Estimates for ideal, clean interfaces

When Cr(110)/CeO2(110) (fluorite type) is calculated with estimated r2SCAN+rVV10 (remark: this method failed a lab check: a work of adhesion's change between two substrates), the work of separation is 2.74 J/m².
When an Au(111)/TaRu(101) junction is calculated with estimated r2SCAN+rVV10, the work of separation is 3.29 J/m².
We ran estimated r2SCAN+rVV10 on Cmcm CaTi2O4(001) on I4/mcm Ta2Si(112) and found that its work of separation is 2.54 J/m².
When Pm-3m YAg(100) on P-3m1 Sc2C(01-11) is calculated with estimated r2SCAN+rVV10, the work of separation is 1.85 J/m².
We ran estimated r2SCAN+rVV10 on a fcc Co(110)/cubic ZrO2(111) junction (remark: this method failed a lab check: work of separation) and found that its work of separation is 1.35 J/m².
We ran estimated r2SCAN+rVV10 on a V3Si(100)/CoPt(101) junction and found that its work of separation is 4.64 J/m².
We ran estimated r2SCAN+rVV10 on an YH2(111)/NbB2(10-11) junction and found that its work of separation is 2.01 J/m².
When R-3c LaCuO3(11-20) on R-3m Sr3V2O8(01-12) is calculated with estimated r2SCAN+rVV10 (remark: this method failed a lab check: work of separation), the work of separation is 1.32 J/m².
We ran estimated r2SCAN+rVV10 on a CrSb(10-10)/AgAlSe2(101) junction (remark: this method failed a lab check: work of separation) and found that its work of separation is 0.87 J/m².
We ran estimated r2SCAN+rVV10 on a SnO2(100)/RuGa2(111) junction and found that its work of separation is 1.47 J/m².
We ran estimated r2SCAN+rVV10 on a cubic ZrO2(110)/SrO(100) junction and found that its work of separation is 0.83 J/m².
When Cu(111) on V2C(111) (ζ-Fe2N structure) is calculated with estimated r2SCAN+rVV10 (remark: this method has passed no lab check, and failed one on pairs that react), the work of separation is 3.16 J/m².
When a Co2MnGa(100)/MgGeP2(001) junction is calculated with estimated r2SCAN+rVV10 (remark: this method failed a lab check: work of separation), the work of separation is 3.18 J/m².
We ran estimated r2SCAN+rVV10 on a Ni3S2(10-11)/Co2MnAl(111) junction and found that its work of separation is 3.07 J/m².
When Pm-3n W(111) on P-3m1 Ac2O3(0001) is calculated with estimated r2SCAN+rVV10 (remark: this method failed a lab check: work of separation), the work of separation is 2.8 J/m².
We ran estimated r2SCAN+rVV10 on a Ta2B(001)/ZrSi2(010) junction and found that its work of separation is 5.36 J/m².
We ran estimated r2SCAN+rVV10 on a HfGe2(010)/CuSe2(010) junction and found that its work of separation is 2.03 J/m².
We ran estimated r2SCAN+rVV10 on a NiSi2(110)/Bi2O3(10-1) junction (remark: this method failed a lab check: work of separation) and found that its work of separation is 0.61 J/m².
We ran estimated r2SCAN+rVV10 on a Rh2P(100)/NiB(010) junction and found that its work of separation is 3.87 J/m².
We ran estimated r2SCAN+rVV10 on P63/mmc Ta3AlC2(0001) on I4/mcm Ir3Si(101) and found that its work of separation is 6.38 J/m².
We ran estimated r2SCAN+rVV10 on a MgAg(100)/In2Si2O7(010) junction (remark: this method failed a lab check: work of separation) and found that its work of separation is 2.45 J/m².
We ran estimated r2SCAN+rVV10 on Sb(0001)/PtSi(111) (MnP type) (remark: this method has passed no lab check, and failed one on pairs that react) and found that its work of separation is 1.05 J/m².
When a Zr3Te(100)/Ba2ZnO3(001) junction is calculated with estimated r2SCAN+rVV10 (remark: this method failed a lab check: work of separation), the work of separation is 2.04 J/m².
When a CoPt(001)/NiAs(10-10) junction is calculated with estimated r2SCAN+rVV10, the work of separation is 3.5 J/m².
We ran estimated r2SCAN+rVV10 on a Nb3Se4(10-10)/NbFeSb(110) junction (remark: this method failed a lab check: work of separation) and found that its work of separation is 1.55 J/m².
We ran estimated r2SCAN+rVV10 on an AlAs(110)/LaSeF(10-10) junction and found that its work of separation is 0.83 J/m².
When Re(0001)/SiO2(110) (rutile structure) is calculated with estimated r2SCAN+rVV10 (remark: this method failed a lab check: a work of adhesion's change between two substrates), the work of separation is 1.22 J/m².
We ran estimated r2SCAN+rVV10 on Fd-3m HfMo2(100) on Cmce CoGe2(201) and found that its work of separation is 4 J/m².
When P-6m2 WC(10-10) on Pn-3m Cu2O(110) is calculated with estimated r2SCAN+rVV10 (remark: this method failed a lab check: work of separation), the work of separation is 1.7 J/m².
When Fd-3m LaPt2(111) on Fm-3m Co2MnSi(211) is calculated with estimated r2SCAN+rVV10, the work of separation is 3.05 J/m².
We ran estimated r2SCAN+rVV10 on Zn(0001)/SiO2(101) (α-cristobalite structure) (remark: this method failed a lab check: a work of adhesion's change between two substrates) and found that its work of separation is 0.24 J/m².
When a SrHg(110)/AuSn4(001) junction is calculated with estimated r2SCAN+rVV10, the work of separation is 1.57 J/m².